Properties predicted by machine learning for real and hypothetical materials.

ML-DFT (r2SCAN) run on tetragonal CdGeS₂Cl₂ (I-42d, #122), temperature: 300 finished: isotopically pure average lattice thermal conductivity at 300 K (r2SCAN, BTE) = 0.7 W/(m K)
ML-hybrid DFT (HSE06) run on rhombohedral bismuth sodium titanate (R3, #146) finished: estimated band-gap energy = 3.9 eV